These notes report only estimates from a machine-learned model of what the named methods would give, not calculations or measurements. Some random noise has been added.

If ML-estimated DFT-HSE06 is used for the complex formed by a missing O atom and Ti-site Pt in rutile (titanium dioxide), the resulting binding energy E$_{b}$ (neutral pair from neutral constituents, isolated defects minus complex) is 2.59 eV.
The ML-estimated DFT-r2SCAN value of the interfacial work of separation for RuAl(110) deposited over a sheet density of 1.4e15 N atoms per cm² on spinel-type MgAl2O4(001) (remark: not checked against measurements) is 0.0 J/m².
The ML-estimated DFT-HSE06 value of the binding energy (positive if they attract) (between neutral defects) for Cr_Ge–P_Si in zinc-blende SiGe (atomically ordered alloy) is 2.0 eV.
Entry for a nearest-neighbor Co_i–B_i pair in diamond cubic elemental silicon: ML-estimated DFT-HSE06 pair binding energy (> 0 is attractive) for neutral pair from neutral constituents = about 2.11 eV.
For reference, the ML-estimated DFT-r2SCAN energy of segregation (dopant at the optimal interface site minus dopant in the semiconductor) for the In_Ge substitutional defect at the buried interface of C49-TiSi2 (C49)-covered Ge(110) (remark: an idealized interface) is -0.9 eV.
Next is a substitutional Bi atom at the Ge(001) face beneath a layer of PdGe (remark: an idealized interface), where ML-estimated DFT-r2SCAN puts the segregation energy (best interface site versus semiconductor bulk, negative values favour pile-up) at -1.13 eV.
ML-estimated DFT-r2SCAN | As occupying one Ge site at the TaGe2 (CrSi2 type)/Ge(111) interface (remark: an idealized interface) | interface segregation energy | -1.4 eV
The ML-estimated r²SCAN+rVV10 value of the relaxed film-substrate work of separation for Ga(010) in contact with TiO2(110) (rutile type) across an interface containing 4.4e14 atoms/cm² of S (remark: this method failed a lab check: a work of adhesion's change between two substrates) is about 0.97 J/m².
According to ML-estimated DFT-HSE06, the binding energy for neutral defects (> 0 is attractive) for a H_{i}-Sc_{Ge} pair in zinc blende Si0.5Ge0.5 (ordered alloy) equals 1.74 eV.
The total association energy (energy released when the vacancy and all dopants come together, all species neutral) that ML-estimated DFT-HSE06 assigns to a vacancy decorated with four Ga on adjacent substitutional sites in α-Ge is 2.30 eV.
The ML-estimated DFT-HSE06 result for the association energy for neutral pair from neutral constituents (positive = bound) of vanadium substituting for silicon next to an interstitial tungsten atom in zinc-blende Si0.5Ge0.5 (an ordered alloy) is about 1.7 eV.
Based on ML-estimated DFT-HSE06, the binding energy (neutral defects, energy cost of separating the pair) for a pair made of substitutional chlorine and an interstitial hafnium atom (Cl(Ge)–Hf(i)) in germanium is estimated at 2.53 eV.
For the binding energy (positive if they attract) (between neutral defects) of the Wᵢ–Sn_B center in cubic boron monoarsenide (F4̄3m), ML-estimated DFT-HSE06 yields -0.7 eV.
